SnCdHgS$_{4}$ in I-4 by ML-r2SCAN+rVV10 and PBEsol+U → sub-bandgap reflectance 0.200
Co$_{2}$V$_{2}$TiGeO$_{12}$ in P4/mnc by ML-HSE06 → sub-bandgap reflectance 0.192
Zn3(PO4)2 in P-1 by ML-HSE06 → sub-bandgap reflectance 0.0611
Mo$_{2}$SnO$_{8}$ in P2$_{1}$3 by ML-HSE06 → sub-bandgap reflectance 0.080
Sr6SnO8 in Fm-3m by ML-r²SCAN → sub-bandgap reflectance 0.085
Eu7Br2F12 in P-6 by ML-HSE06 → sub-bandgap reflectance 0.069
K3Er2IrS6 in C2/m by ML-r2SCAN and r2SCAN+rVV10 → sub-bandgap reflectance 0.158
NbTiAgO$_{5}$ in Pnma by ML-r²SCAN → sub-bandgap reflectance 0.150
LaMgAlS4 in P21212 by ML-HSE06 → sub-bandgap reflectance 0.155
YNaFr$_{2}$F$_{6}$ in Fm-3m by ML-HSE06 → sub-bandgap reflectance 0.0398
N$_{2}$SeO$_{4}$ in I4/m by ML-HSE06 → sub-bandgap reflectance 0.0679
BaSrCu2P4Se14 in P-1 by ML-r2SCAN and HSE06 → sub-bandgap reflectance 0.187
LaAcH$_{4}$Cl$_{2}$O$_{4}$ in P-1 by ML-HSE06 → sub-bandgap reflectance 0.072
AlBiMgF$_{6}$ in P312 by ML-HSE06 → sub-bandgap reflectance 0.0479
ZnIn4Sb4S in R3m by ML-r2SCAN and r2SCAN+rVV10 → sub-bandgap reflectance 0.323
niobium pentoxide in C2/c by ML-r²SCAN → sub-bandgap reflectance 0.166
Ba9Mg15Bi12As3P in Cm by ML-HSE06 → sub-bandgap reflectance 0.276
IrY$_{3}$O$_{7}$ in Amm2 by ML-r2SCAN and HSE06 → sub-bandgap reflectance 0.148
Sn$_{2}$ScSr$_{2}$Rb$_{5}$O$_{10}$ in P2$_{1}$ by ML-HSE06 → sub-bandgap reflectance 0.074
Na2ZrS3 in C2/m by ML-HSE06 → sub-bandgap reflectance 0.152
RuSbS in P2$_{1}$/c by ML-HSE06 → sub-bandgap reflectance 0.356
SmK$_{3}$P$_{2}$S$_{8}$ in Pmmn by ML-r2SCAN and r2SCAN+rVV10 → sub-bandgap reflectance 0.112
CaMgAs$_{2}$O$_{7}$ in I-42d by ML-HSE06 → sub-bandgap reflectance 0.0679
MnSrSeO$_{6}$ in P312 by ML-HSE06 → sub-bandgap reflectance 0.107
AlScTeS$_{4}$ in P1 by ML-HSE06 → sub-bandgap reflectance 0.205
Be$_{4}$ZnO$_{5}$ in Imm2 by ML-r²SCAN → sub-bandgap reflectance 0.080
GdHBr2 in P63mc by ML-HSE06 → sub-bandgap reflectance 0.115
Ho$_{2}$LaBaI$_{3}$O$_{4}$ in P-1 by ML-r2SCAN and r2SCAN+rVV10 → sub-bandgap reflectance 0.114
Ga$_{2}$Ca$_{2}$GeTe$_{2}$S$_{2}$ in P2$_{1}$/c by ML-r²SCAN → sub-bandgap reflectance 0.245
Na$_{4}$K$_{2}$Ge$_{2}$O$_{7}$ in Pccm by ML-HSE06 → sub-bandgap reflectance 0.0510
InLiF$_{4}$ in Cmmm by ML-r2SCAN+U and HSE06 → sub-bandgap reflectance 0.0340